Estimates from a network trained on simulations for known or invented materials (not simulated directly):

[ML-r²SCAN+rVV10] B47C28N19H6 glass (3.049 g/cc) (remark: a learned potential made the glass): per-atom formation energy = 0.0 eV per atom
[ML-r²SCAN+rVV10] amorphous As37Te29Sb18Se16 (remark: a learned potential made the glass): per-atom formation energy = 0.0 eV per atom
[ML-r²SCAN+rVV10] B59H41 glass (2.522 g/cc) (remark: a learned potential made the glass): per-atom formation energy = 0.2 eV per atom
[ML-r²SCAN+rVV10] 52ZrO2-27TiO2-21HfO2 glass (mol%) (remark: a learned potential made the glass): per-atom formation energy = -3.6 eV per atom
[ML-r²SCAN+rVV10] Bi31Te59Se10 glass (remark: a learned potential made the glass): per-atom formation energy = -0.1 eV per atom
[ML-DFT (r2SCAN)] amorphous B66W34 (remark: a learned potential made the glass): per-atom formation energy = 0.0 eV per atom
[ML-DFT (r2SCAN)] non-crystalline Cu46Ga54 (remark: a learned potential made the glass): per-atom formation energy = 0.0 eV per atom
[ML-DFT (r2SCAN)] amorphous Fe61B35Ni4 (remark: a learned potential made the glass): per-atom formation energy = 0.0 eV per atom
[ML-r²SCAN+rVV10] amorphous Si49Ca32Al12Mo7 oxynitride with 28% N (remark: a learned potential made the glass): per-atom formation energy = -2.6 eV per atom
[ML-r²SCAN+rVV10] H40B22N24Ti14 glass (2.358 g/cc) (remark: a learned potential made the glass): per-atom formation energy = -0.6 eV per atom
[ML-DFT (r2SCAN)] amorphous Fe91B6Ga3 (remark: a learned potential made the glass): per-atom formation energy = 0.1 eV per atom
[ML-r²SCAN+rVV10] Ge7Te85Si8 glass (remark: a learned potential made the glass): per-atom formation energy = 0.1 eV per atom
[ML-r²SCAN+rVV10] 51.5In2O3·39.4ZnO·9.1SnO2 glass (remark: a learned potential made the glass): per-atom formation energy = -1.7 eV per atom
[ML-r²SCAN+rVV10] Ti51As17Se27Te5 glass (remark: a learned potential made the glass): per-atom formation energy = -0.9 eV per atom
[ML-r²SCAN+rVV10] 57SiO2-43SrO glass (mol%) (remark: a learned potential made the glass): per-atom formation energy = -3.2 eV per atom
[ML-r²SCAN+rVV10] 65.9SnO2-20.5SiO2-6.8Al2O3-6.8Ga2O3 glass (mol%) (remark: a learned potential made the glass): per-atom formation energy = -2.1 eV per atom
[ML-r²SCAN+rVV10] In21Te43Se36 glass (remark: a learned potential made the glass): per-atom formation energy = -0.2 eV per atom
[ML-r²SCAN+rVV10] 83SiO2-12.9Al2O3-4.1B2O3 glass (mol%) (remark: a learned potential made the glass): per-atom formation energy = -3.0 eV per atom
[ML-r²SCAN+rVV10] amorphous Co37Zn32Ge16In15 oxide (remark: a learned potential made the glass): per-atom formation energy = -1.7 eV per atom
[ML-r²SCAN+rVV10] 68.4HfO2-16.4La2O3-15.1Al2O3 glass (mol%) (remark: a learned potential made the glass): per-atom formation energy = -3.7 eV per atom
[ML-r²SCAN+rVV10] Sb24Ga10Se66 glass (remark: a learned potential made the glass): per-atom formation energy = -0.2 eV per atom
[ML-r²SCAN+rVV10] amorphous Hf90Al10 oxynitride with 6% N (remark: a learned potential made the glass): per-atom formation energy = -3.6 eV per atom
[ML-r²SCAN+rVV10] amorphous Si75Mg16B9 oxide (remark: a learned potential made the glass): per-atom formation energy = -2.9 eV per atom
[ML-r²SCAN+rVV10] 50.8In2O3-36.1SiO2-13.1Ga2O3 glass (mol%) (remark: a learned potential made the glass): per-atom formation energy = -2.1 eV per atom